Properties predicted by machine learning for known or invented materials

Calculations on monolayer PtS2 on Cu3Au(111) with ML-r2SCAN+rVV10 with HSE06 band edges (remark: this method failed a lab check) yield a ΦBn of 0.96 eV.

With ML-r2SCAN+rVV10 with HSE06 band edges, we obtain for monolayer ZrS2 on Sb(0001) (remark: this method failed a lab check) a ΦBn of 0.25 eV.

Calculations on an IrO2(110) contact to ML HfSe2 with ML-r2SCAN+rVV10 with HSE06 band edges (remark: this method failed a lab check) yield a ΦBn of 0.87 eV.

With ML-r2SCAN+rVV10 with HSE06 band edges, we obtain for a Cr(110) contact to ML BiOCl (remark: this method failed a lab check) a ΦBn of -0.29 eV.

With ML-r2SCAN+rVV10 with HSE06 band edges, we obtain for a Nb2CS2 contact to ML phosphorene (remark: this method failed a lab check) a ΦBn of 1.31 eV.

With ML-r2SCAN+rVV10 with HSE06 band edges, we obtain for monolayer ZrNCl on Pd(100) (remark: this method failed a lab check) a ΦBn of 0.20 eV.

Calculations on monolayer antimonene on Zn(0001) with ML-r2SCAN+rVV10 with HSE06 band edges (remark: this method failed a lab check) yield a ΦBn of 0.71 eV.

Calculations on an Au(100) contact to ML SnSe2 with ML-r2SCAN+rVV10 with HSE06 band edges (remark: this method failed a lab check) yield a ΦBn of 0.03 eV.

Calculations on a W(110) contact to ML GaSe with ML-r2SCAN+rVV10 with HSE06 band edges (remark: this method failed a lab check) yield a ΦBn of 1.14 eV.

With ML-r2SCAN+rVV10 with HSE06 band edges, we obtain for a Cu(111) contact to ML SnS (remark: this method failed a lab check) a ΦBn of 0.90 eV.

With ML-r2SCAN+rVV10 with HSE06 band edges, we obtain for a TaN(100) contact to ML PdSe2 (remark: this method failed a lab check) a ΦBn of 0.98 eV.

Calculations on a Zr(0001) contact to ML BiOBr with ML-r2SCAN+rVV10 with HSE06 band edges (remark: this method failed a lab check) yield a ΦBn of -0.57 eV.

Calculations on a Cr(100) contact to ML PdSe2 with ML-r2SCAN+rVV10 with HSE06 band edges (remark: this method failed a lab check) yield a ΦBn of 1.31 eV.

Calculations on a Ni(111) contact to ML MoTe2 with ML-r2SCAN+rVV10 with HSE06 band edges (remark: this method failed a lab check) yield a ΦBn of 0.71 eV.

Calculations on a Td-WTe2 contact to ML WSi2N4 with ML-r2SCAN+rVV10 with HSE06 band edges (remark: this method failed a lab check) yield a ΦBn of 1.58 eV.

With ML-r2SCAN+rVV10 with HSE06 band edges, we obtain for a Co(0001) contact to ML Bi2Se3 (remark: this method failed a lab check) a ΦBn of -0.80 eV.